Formula  Space group  Method  Remark  Result
amorphous N52Ni48 oxide  -  ML-DFT (r2SCAN)  a learned potential made the glass  εs 9
Sm3Au3Ba4  I-43d  ML-DFT (r2SCAN)  -  bulk elastic modulus 29 GPa